These calculated values have been blurred a little, so none is exact

With approximate HSE06, we obtain for La on Hf's site next to interstitial H in monoclinic HfO2 (P21/c) (remark: the host may rearrange around La_Hf–H_i(+2); the host may rearrange around La_Hf(+1)) a binding energy (attraction positive) for La_Hf(+1) + H_i(+1) → La_Hf–H_i(+2) of -0.1 eV.